At the ML-r²SCAN+U level, Fe and Na on each other's sites in γ-NaFeO$_{2}$ (charge: 0) shows an antisite pair formation energy (nearby sites) of 2.2 eV.